These calculated values have been blurred a little, so none is exact.

The value we adopt for the approximate DFT-r2SCAN energy at the Ga site in the seventh atomic layer of GaAs relative to the main interface site of Be substituting for Al or Ga at the Al$_{0.25}$Ga$_{0.75}$As/GaAs(001) interface (1.56×10¹⁴ per cm²) is about 0.0 eV.
We consider Ni$_2$Ga$_3$ in contact with AlGaN$_2$ (000$\bar{1}$) (remark: this method failed its lab check), for which the approximate r2SCAN with HSE06 band edges E$_F$ − E$_v$ at the interface is 1.55 eV.
Estimated E$_c$(CdSe$_{0.8125}$Te$_{0.1875}$) - E$_c$(MgSe$_{0.125}$Te$_{0.875}$) for MgTe$_{0.875}$Se$_{0.125}$/CdTe$_{0.1875}$Se$_{0.8125}$ grown on MgSe$_{0.375}$Te$_{0.625}$(001) (approximate HSE06+SOC): -1.67 eV.
For reference, the approximate DFT-HSE06 segregation energy E$_{seg}$ from the In$_{0.5}$Ga$_{0.5}$As interior for Sn replacing Al, Ga or In at the interface of In$_{0.5}$Al$_{0.5}$As grown on (001) In$_{0.5}$Ga$_{0.5}$As (1.44×10¹⁴ per cm²) is about 0.0 eV.
In the case of F$_\text{O}$ in A-type lanthana (remark: a level of F_O(0) may be missing), the metastable (-/0) level relative to the valence band maximum from approximate DFT-HSE06 is about 4.6 eV.
Property: binding energy E$_b$ (positive = bound) for Zr$_\text{Al}^{+}$ + V$_\text{Al}^{2-}$ → (Zr$_\text{Al}$–V$_\text{Al}$)$^{-}$; system: the Zr$_\text{Al}$–V$_\text{Al}$ pair in wurtzite aluminum nitride (P6$_3$mc) (remark: v_Al can rearrange into a lower defect); approximate DFT-HSE06 value: about 2.0 eV.
This section concerns Ag-vacancy-assisted migration of Ag-site Pt in fcc silver (Fm$\bar{3}$m), whose E$_{form}$(vacancy) in approximate DFT-r2SCAN is 0.77 eV.
For V$_\text{Si}$ in β-silicon nitride (P6$_3$/m) (remark: v_Si can rearrange into a lower defect), the (3-/2-) level relative to the valence band maximum at the approximate DFT-HSE06 level of theory is 2.82 eV.
The table lists the approximate DFT-r2SCAN E$_{seg}$ (from bulk Ge) for the Ge/Si$_{0.25}$Ge$_{0.75}$(001) heterojunction with an interfacial Ge or Si atom replaced by P (1.59×10¹⁴ per cm²) (remark: the alloy is an ordered stand-in) as -0.06 eV.
Modelling the F$_\text{C}$–V$_\text{C}$ pair in 4H-silicon carbide (P6$_3$mc) with approximate DFT-r2SCAN, one finds that the (0/+) level relative to the valence band maximum is 1.32 eV.
The binding energy E$_b$ (positive = bound) for neutral defects obtained with approximate DFT-HSE06 for a vacancy of Si next to interstitial H in β-Si3N4 (P63/m) (remark: the host may rearrange around v_Si–H_i(0); v_Si can rearrange into a lower defect) is 5.53 eV.
Note on the NbN (100)/PdS$_2$ monolayer junction (remark: the sheet didn't stay whole; this method failed a lab check: a barrier's change between two contacts, against spectra): E$_F$ − E$_v$ at the interface with approximate r2SCAN+rVV10 with HSE06 band edges is 1.67 eV.
Using approximate r2SCAN+rVV10, we find that the unrelaxed work of separation W$_{sep}$ for the NbS$_2$/antimonene monolayer junction is about 0.8 J/m².
We report the approximate DFT-r2SCAN segregation energy E$_{seg}$ from the GaAs interior for B substituting for Al or Ga at the Al$_{0.25}$Ga$_{0.75}$As/GaAs(001) interface (0.78×10¹⁴ per cm²) as 0.0 eV.
We consider Li$_\text{i}$ migration in zinc-blende cadmium telluride (F$\bar{4}$3m, q=+1), for which the approximate DFT-HSE06 migration barrier for 3D percolation is about 0.2 eV.
The binding energy E$_b$ (positive = bound) for Fermi energy at the valence band edge for the As$_\text{N}$–Ga$_\text{i}$ pair in α-gallium nitride, according to approximate DFT-HSE06, is 0.5 eV.
